## ordered Mg0.5Zn0.5Se [R3m], 300 K
ML-r²SCAN+rVV10 results
lattice thermal conductivity including grain-boundary scattering (100 nm grains): 7.4 W/mK

## NiO12Os3Rb2 [C2]
ML-r2SCAN results
magnetisation μ0M: 0.018 T

## Cs4O12SeTeW2 [Pnma]
ML-r2SCAN results
elastic tensor component C33: 45 GPa

## LiCaAtCl2 [Cmcm]
ML-r²SCAN shifted to the HSE06 gap + spin-orbit coupling results
absorption threshold for vertical transitions at α = 1 μm⁻¹: 4.22 eV